Estimates for ideal, clean interfaces

Within surrogate r2SCAN+rVV10, C2/m NbSb2(20-1) on Pm-3n Nb3Au(100) is found to have a work of separation of 2.78 J/m².